Machine-learning estimates, not calculations

Pb(111)/YAlO₃(010) (orthorhombic perovskite type) by ML-r2SCAN+rVV10 (remark: this method failed a lab check: a work of adhesion's change between two substrates) → work of separation W_sep 1.13 J/m²
LiGa(111) (Fd3̄m)/Gd₂BiO₂(101) (I4/mmm) interface by ML-r2SCAN+rVV10 → work of separation W_sep 1.06 J/m²